compound  theory  remark  threshold-voltage change (ΔV_TH) [V]
a-SiO2/a-HfO2 interface with Ca–Ho oxide interlayer (cation ratio 50:50)  ML-DFT (r2SCAN)  a learned potential made the glass; this method failed a lab check; the HfO2 is largely crystalline  -0.639